Approximate values from a learned model for materials that may not exist.

tetragonal Ca2Pt7AlSb3 (I-4m2) | ML-r2SCAN | plasma frequency 2.75 eV
tetragonal MnZnRuRh (P4/mmm) | ML-r2SCAN | plasma frequency 4.27 eV
tetragonal AgAu2Zn5 (I4/mmm) | ML-r2SCAN | plasma frequency 8.59 eV
GdPdAl (P-62m) | ML-r2SCAN | plasma frequency 3.42 eV
tetragonal Hf9TiGa2 (P4/mmm) | ML-r2SCAN | plasma frequency 2.74 eV
Y3Pd2Cu7 (Cmmm) | ML-r2SCAN | plasma frequency 4.16 eV
LiIr2Pt2 (P-3m1) | ML-r2SCAN | plasma frequency 6.54 eV
orthorhombic Ba2Sr2YSn6Pt (Cmm2) | ML-r2SCAN | plasma frequency 2.36 eV
triclinic Ba3CaAl8Cu4 (P-1) | ML-r2SCAN | plasma frequency 3.08 eV
rhombohedral NdYTe2 (R3m) | ML-r2SCAN+rVV10 | plasma frequency 1.87 eV
tetragonal K4Cs3F10 (I4/mmm) | ML-r2SCAN | plasma frequency 0.55 eV
cubic SrNi4Cd (F-43m) | ML-r2SCAN | plasma frequency 3.36 eV
cubic Mg8Fe4Al (Fd-3m) | ML-r2SCAN | plasma frequency 3.03 eV
hexagonal Co3PdSb4 (P6_3/mmc) | ML-r2SCAN | plasma frequency 3.80 eV
tetragonal Ti2Fe2CoIrSn2 (P-4m2) | ML-r2SCAN | plasma frequency 2.35 eV
orthorhombic AlAg3Pd8W2 (Pmmm) | ML-r2SCAN | plasma frequency 4.37 eV